| crystal | symmetry | functional | mean linear thermal expansion at 300 K by r2SCAN [10⁻⁶/K] |
|---|---|---|---|
| Ca2CeO4 | I-42d | ML-r2SCAN, quasi-harmonic to first order | 12.3 |
| LaSbSiO6 | P-6c2 | ML-r2SCAN, quasi-harmonic to first order | 3.9 |